* SrUTiS6 (P212121): ML-r2SCAN shifted to the HSE06 gap + spin-orbit coupling predicted optical absorption onset relative to E_g 0.09 eV
* orthorhombic BBi3O4I4 (Amm2, orthorhombic): ML-r2SCAN shifted to the HSE06 gap + spin-orbit coupling predicted optical absorption onset relative to E_g 0.33 eV
* cubic Sr4Pa2CrBO12 (Fm-3m, cubic): ML-r2SCAN+U shifted to the HSE06 gap predicted optical absorption onset relative to E_g 0.83 eV
* monoclinic NaPbPO4 (P21/m, monoclinic): ML-r2SCAN shifted to the HSE06 gap predicted optical absorption onset relative to E_g 0.16 eV
* Cs2CoCl4 (I4/mmm): ML-r2SCAN+U shifted to the HSE06 gap predicted optical absorption onset relative to E_g 0.23 eV
* tetragonal BaLaCrO4 (I4mm, tetragonal): ML-r2SCAN+U shifted to the HSE06 gap predicted optical absorption onset relative to E_g 0.64 eV
* KHg(SH)2 (I4/m): ML-r2SCAN+rVV10 shifted to the HSE06 gap predicted optical absorption onset relative to E_g 0.15 eV
* tetragonal PdNiFeF6 (P42nm, tetragonal): ML-r2SCAN+U shifted to the HSE06 gap predicted optical absorption onset relative to E_g 0.10 eV
* orthorhombic Fr2FeCl5 (Imm2, orthorhombic): ML-r2SCAN+U+rVV10 shifted to the HSE06 gap predicted optical absorption onset relative to E_g 0.10 eV
* monoclinic CsLiBeCl4 (P21/m, monoclinic): ML-r2SCAN+rVV10 shifted to the HSE06 gap predicted optical absorption onset relative to E_g 0.26 eV
* tetragonal Ag2WSe4 (I-4m2, tetragonal): ML-r2SCAN+rVV10 shifted to the HSE06 gap predicted optical absorption onset relative to E_g 0.45 eV
* trigonal K3AcBi2O6 (P-3m1, trigonal): ML-r2SCAN shifted to the HSE06 gap predicted optical absorption onset relative to E_g 0.19 eV